# Output of a DFT surrogate for known or invented materials

With ML-DFT (r2SCAN), we obtain for TiGa$_{2}$Si (space group I$\bar{4}$m2) a ρλ product along the best axis of 21.4 ×10⁻¹⁶ Ω m².

Calculations on Zr$_{2}$Sc$_{4}$Au$_{3}$N$_{2}$O (space group Pm) with ML-DFT (r2SCAN) yield a R(450 nm) of 40.4 %.

With ML-r²SCAN shifted to the HSE06 gap, we obtain for LaSb$_{3}$O$_{9}$ (space group P2$_{1}$/m) a birefringence Δn at long wavelengths of 0.040.

With ML-r²SCAN+rVV10, we obtain for v$_{Sr}^{×}$ in SrS$_{2}$Se (space group P2$_{1}$/m) a change in net spin moment caused by a single vacancy of 0.018 Bohr magnetons.

Calculations on La$_{5}$Y$_{4}$Sc$_{2}$GaNi$_{2}$ (space group Cmmm) with ML-DFT (r2SCAN) yield a lightness (L*) of 81.1.

Calculations on LaAgTe2 (space group P-421m) with ML-r²SCAN+rVV10 shifted to the HSE06 gap yield a direct absorption onset at α = 10 μm⁻¹ of 2.48 eV.

Calculations on BaAlZn3Ni3Ag8 (space group R-3m) with ML-DFT (r2SCAN) yield a smallest intraband plasma frequency of 3.64 eV.

With ML-DFT (r2SCAN), we obtain for YLi4S2 (space group P42/mnm) a lightness (L*) of 57.3.

With ML-DFT (PBEsol), we obtain for Hf$_{3}$Mn$_{10}$Co (space group Pm) a lowest energy among non-FM spin configurations, referenced to FM of -3 meV per magnetic atom.

With ML-DFT (r2SCAN), we obtain for La$_{3}$IrGe$_{3}$ (space group Imm2) a mean sound velocity v$_{m}$ of 2.10 km/s.

Calculations on C14H11KO4 (space group Pnnm) with ML-r²SCAN+rVV10 yield an estimated minimum direct energy gap of 3.05 eV.

Calculations on Cs2Mo3Se3O16 (space group P-1) with ML-hybrid DFT (HSE06) yield an optical polarizability of 43.1 Å³ per formula unit.